Output of a DFT surrogate for real and hypothetical materials:

Task: estimate the ML-r2SCAN+rVV10 result for a two-layer HfPd2Te3 slab (remark: this method failed a lab check).
Answer: energy per unit area required to separate the layers 0.39 J m-2

Q: What does ML-r2SCAN+rVV10 give for a two-layer TiOCl2 slab (remark: this method failed a lab check)?
A: The energy per unit area required to separate the layers is 0.20 J m-2.

Q: What does ML-r2SCAN+rVV10 give for a two-layer FeGa2Se4 slab (remark: this method failed a lab check)?
A: The energy per unit area required to separate the layers is 0.26 J m-2.

Q: What does ML-r2SCAN+rVV10 give for a two-layer GeI2 slab (remark: this method failed a lab check)?
A: The energy per unit area required to separate the layers is 0.20 J m-2.